A fitted model's guesses for possibly hypothetical materials

Calculations on the (011) surface of orthorhombic Al2TiO5 (space group Cmcm) with an ML model of the study of adsorption in HSE06 (starting from r²SCAN's structures) yield an adsorption energy of H by HSE06 of -0.08 eV. With ML-DFT (r2SCAN), we obtain for the (120) surface of orthorhombic Co6Ge2Si (space group Amm2) a work function of 4.66 eV.